ML-r2SCAN meta-GGA predicts that a dilute Cu solute in Al in P63/mmc has a solution energy relative to the elemental solute of -0.01 eV.